## Sc3YS6 (space group #148)
ML-r²SCAN+rVV10 results
DOS-weighted average phonon frequency ω_av: 218 cm-1

## LaAlIn6Sn3Au6 (space group #2)
ML-DFT (r2SCAN) results
DOS-weighted average phonon frequency ω_av: 102 cm-1

## PbLa2S4 (space group #59)
ML-DFT (r2SCAN) results
DOS-weighted average phonon frequency ω_av: 152 cm-1

## Mn2SeS (space group #99)
ML-r²SCAN+rVV10 results
DOS-weighted average phonon frequency ω_av: 176 cm-1

## CaPtF6 (space group P-31c)
ML-r²SCAN+U results
DOS-weighted average phonon frequency ω_av: 294 cm-1

## RbSiGe (space group #227)
ML-r²SCAN+rVV10 results
DOS-weighted average phonon frequency ω_av: 161 cm-1

## NdGaO3 (space group #167)
ML-DFT (r2SCAN) results
DOS-weighted average phonon frequency ω_av: 327 cm-1

## BiLiS2 (space group #62)
ML-r²SCAN+rVV10 results
DOS-weighted average phonon frequency ω_av: 198 cm-1

## TmCoGe (space group Pnma)
ML-DFT (r2SCAN) results
DOS-weighted average phonon frequency ω_av: 156 cm-1

## BaSb3AsSe3 (space group #1)
ML-r²SCAN+rVV10 results
DOS-weighted average phonon frequency ω_av: 111 cm-1

## BiTlO3 (space group #161)
ML-DFT (r2SCAN) results
DOS-weighted average phonon frequency ω_av: 242 cm-1

## LiP4N7 (space group #15)
ML-DFT (r2SCAN) results
DOS-weighted average phonon frequency ω_av: 621 cm-1

## SnV2O6 (space group C2/c)
ML-DFT (r2SCAN) results
DOS-weighted average phonon frequency ω_av: 379 cm-1

## Mg3Ti8Mn4FeO24 (space group #3)
ML-r²SCAN+U results
DOS-weighted average phonon frequency ω_av: 377 cm-1

## HfVB (space group I4/mmm)
ML-DFT (r2SCAN) results
DOS-weighted average phonon frequency ω_av: 297 cm-1

## RhSi23 (space group #223)
ML-DFT (r2SCAN) results
DOS-weighted average phonon frequency ω_av: 310 cm-1

## CoBO3 (space group #167)
ML-r²SCAN+U results
DOS-weighted average phonon frequency ω_av: 606 cm-1

## Li2Mg2GaAlN4 (space group #4)
ML-r²SCAN+rVV10 results
DOS-weighted average phonon frequency ω_av: 437 cm-1

## Ca2Hf3Ti3O14 (space group #63)
ML-DFT (r2SCAN) results
DOS-weighted average phonon frequency ω_av: 356 cm-1

## BeSiSb2 (space group #122)
ML-r²SCAN+rVV10 results
DOS-weighted average phonon frequency ω_av: 259 cm-1

## PbNb2O6 (space group #160)
ML-DFT (r2SCAN) results
DOS-weighted average phonon frequency ω_av: 336 cm-1

## Na2Sn2RuH8 (space group #55)
ML-DFT (r2SCAN) results
DOS-weighted average phonon frequency ω_av: 702 cm-1

## FrNaCdS2 (space group I-4c2)
ML-r²SCAN+rVV10 results
DOS-weighted average phonon frequency ω_av: 143 cm-1

## Mn2Cr2Cu2Ni2O13 (space group R-3m)
ML-r²SCAN+U results
DOS-weighted average phonon frequency ω_av: 386 cm-1

## Ba3MnTi2O9 (space group P63mc)
ML-r²SCAN+U results
DOS-weighted average phonon frequency ω_av: 326 cm-1

## Ca3Co10O17 (space group R-3m)
ML-r²SCAN+U results
DOS-weighted average phonon frequency ω_av: 401 cm-1

## CdCa2O3 (space group #9)
ML-DFT (r2SCAN) results
DOS-weighted average phonon frequency ω_av: 282 cm-1

## KCuSc2S4 (space group #63)
ML-DFT (r2SCAN) results
DOS-weighted average phonon frequency ω_av: 202 cm-1

## Ti2Sn4N6O3 (space group #164)
ML-DFT (r2SCAN) results
DOS-weighted average phonon frequency ω_av: 383 cm-1

## Rb2ZnSnTe2Cu2 (space group #42)
ML-r²SCAN+rVV10 results
DOS-weighted average phonon frequency ω_av: 101 cm-1

## Ho6Np4UIn2S22 (space group C2)
ML-DFT (r2SCAN) results
DOS-weighted average phonon frequency ω_av: 180 cm-1

## Y5Ga2Mo6O27 (space group C2/m)
ML-r²SCAN+U results
DOS-weighted average phonon frequency ω_av: 371 cm-1